{"compound": "P4/mmm TiAl(110) on Fm-3m NaCl(100)", "method": "ML-r²SCAN+rVV10 with HSE06 band edges", "remark": "this method failed a lab check", "electron barrier height [eV]": 1.75}
{"compound": "largely disordered CdZr on amorphous HfO2", "method": "ML-r²SCAN", "remark": "a learned potential made the glass; this method failed a lab check", "effective workfunction Φ_eff [eV]": 3.55}
{"compound": "(0001)-oriented CuLaSe2 surface", "space_group": "P3m1", "method": "ML-r²SCAN+rVV10", "ionization potential [eV]": 5.43}
{"compound": "bcc Ta (100) on orthorhombic Sr2Nb2O7 (010)", "method": "ML-r²SCAN+rVV10 with HSE06 band edges", "remark": "this method failed a lab check", "electron barrier height [eV]": 0.00}
{"compound": "amorphous Lu0.9Nb0.1O1.6 on GaN", "method": "ML-r²SCAN with hybrid band edges", "remark": "a learned potential made the glass; this method failed a lab check", "ΔEc (Lu0.9Nb0.1O1.6 relative to GaN) [eV]": 1.36}
{"compound": "Al2TbYO6", "space_group": "Pmn21", "method": "ML-HSE06", "remark": "4f levels left out", "estimated bandgap energy [eV]": 7.29}
{"compound": "junction between Hg0.6875Cd0.3125Te and Hg0.4375Cd0.5625Te, pseudomorphic on CdTe(110)", "method": "ML-HSE06 with spin–orbit coupling", "remark": "this method failed a lab check", "ΔEc (Hg0.4375Cd0.5625Te relative to Hg0.6875Cd0.3125Te) [eV]": 0.30}
{"compound": "Co2CaP4", "space_group": "Fddd", "method": "ML-HSE06", "estimated bandgap energy [eV]": 0.00}
{"compound": "LaBiS3", "space_group": "P21/c", "system": "interstitial S, in the growth that favours it most", "method": "ML-r²SCAN+rVV10 with HSE06 band edges", "remark": "further charges may be stable", "formation energy with the Fermi level at midgap [eV]": 0.81}
{"compound": "LaLuO3 (lanthanum lutetium oxide)", "space_group": "R3c", "method": "ML-PBE0", "static k value": 26.8}
{"compound": "CoY2Te2S4", "space_group": "P-31m", "method": "ML-r²SCAN+rVV10", "unscreened plasma frequency [eV]": 2.87}
{"compound": "Zn12Au7Ca2", "space_group": "P-6", "method": "ML-r²SCAN, quasi-harmonic to first order", "mean linear thermal expansion coefficient at 300 K from r2SCAN [ppm/K]": 18.2}
{"compound": "SnGaBa2Te5", "space_group": "Cmc21", "method": "ML-HSE06", "estimated bandgap energy [eV]": 0.00}
{"compound": "Th2S3N3F11", "space_group": "Ia-3d", "method": "ML-r²SCAN", "conduction-band effective mass [m₀]": 8.5}
{"compound": "CrB-type VB (101)–Mo (110) interface", "method": "ML-r²SCAN+rVV10", "remark": "this method failed a lab check", "work of separation [J/m^2]": 5.02}
{"compound": "(001)-oriented CuMoTi4 surface", "space_group": "P4/mmm", "method": "ML-r²SCAN", "vacuum work function [eV]": 4.05}